Compound, Space group, System, Functional, Remark, (+/0) defect level above the top of the valence band [eV]
Na2UF8, "I4/mmm, tetragonal", Sm dopant on a Na site, ML-r2SCAN with HSE06 band edges, further charges may be stable; 4f levels left out, 3.75
SnSb2O7, "Pa-3, cubic", Co dopant on a Sn site, ML-r2SCAN with HSE06 band edges, further charges may be stable, 1.00